Estimates, from a fitted model

For each compound: ML-estimated band gap [electron-volts]; ML-estimated volume per atom [Å³]; ML-estimated Debye temperature [K]; ML-estimated temperature of fusion [K]
Fe2Pr5O12 | 1.32 13.97 390 1845
Sn2La2S7 | 1.52 23.0 290 1390
AlSr3Na3P4 | 1.88 25.3 310 1455
HoAg0.04Cu0.96S2 [Pnma, no. 62] | 2.44 20.8 270 1550
Pb4PdCs2C2O10 | 2.30 18.54 180 1035
Pb4Fe4Al2S13 | 1.00 22.2 220 1174
LuCsTe2 | 2.48 37.8 160 1585
Tl3.95Na0.05PbSe3 | 0.41 29.0 130 905
CuGa0.4In0.6S2 | 1.81 20.2 300 1371
Mn0.06Ge0.94O2 | 3.97 11.99 490 1385
BaZrSe3 | 1.08 27.6 220 1707
GaLaGe2O7 | 4.95 12.81 420 1661
LaZr0.05Mg1.95H7Pd | 1.02 10.47 420 1066
MgAgBi3Te2Se4 | 0.46 28.0 170 1004
GaCoHo3Te7 | 0.45 28.1 200 1345
ZnEu2S3 | 2.09 23.8 260 1627